Machine-learning estimates, not calculations

ML-r2SCAN+rVV10 gives the Ho(10-11)/Cu₃Sn(021) interface an interface separation energy of 2.73 J m-2. ML-r2SCAN+rVV10 predicts that I4/mcm Co2B(110) on Pm-3n Mo3Ga(100) has an interface separation energy of 5.16 J m-2. ML-r2SCAN+rVV10 gives the Au(100)/SrSnO₃(010) interface (remark: this method failed a lab check: work of separation) an interface separation energy of 1.15 J m-2. ML-r2SCAN+rVV10 predicts that the Nb₃Sn(100)/BaSe(100) interface (remark: this method failed a lab check: work of separation) has an interface separation energy of 1.02 J m-2.